Estimates, from a fitted model

Columns: ML-estimated longitudinal sound velocity [km/s]; ML-estimated average atomic volume [Å³]; ML-estimated bulk modulus [GPa]
Pnma HoNdSi | 4.2 26.2 63
As3Eu2Na3Zn | 3.8 24.8 36.6
CCaTi2 | 6.4 17.92 80
Mo2Ta | 5.3 16.57 256
Br11Cs7Zn2 | 2.2 39.1 11.5
Ta0.7Nb0.3V2 | 5.1 15.25 187
As2Mg2Sr | 5.1 25.0 48.6
Cu2K2O5Si | 5.1 14.73 54
F2 | 2.5 15.15 4.01
HfMn2C | 5.4 12.33 171
Ca2S2Se2Si | 4.6 25.1 43.3
NbO2Rb | 6.1 13.91 135
CHf2O4Ti3 | 6.4 11.51 205
NiPdV | 5.7 12.92 192
I-42d CaInTe2 | 3.2 31.5 32.9
Gd3OSi | 4.3 21.5 89
AuCCu2 | 4.1 12.70 129
Zr0.82Ti0.3Ir0.98Sb0.9 | 4.8 19.90 154
P212121 Ag2Se0.8S0.2 | 3.1 19.92 66
Cs0.2Li0.8Cl | 3.9 22.7 22.9
AgH | 3.6 11.25 55
YMg3P3 | 6.7 21.4 63
Ba0.84Rb0.16Fe2As2 | 4.2 21.0 64
Ce0.01La0.99 | 2.6 37.6 26.9
Ba0.7Na0.3Os2As2 | 3.8 20.2 89
AgMgP | 5.1 17.99 76
C2/c SrGdCl5 | 3.8 25.2 37.6
P-31c Co2S3 | 6.2 14.73 104
CaSb | 4.2 31.5 42.0
GeH2Mg2O5 | 6.3 10.47 68